Estimates for ideal, clean interfaces

When Ag3PS4(100) covered by SnO2(110) is calculated with ML-predicted r²SCAN+rVV10, the work of interfacial separation is 0.85 J m⁻².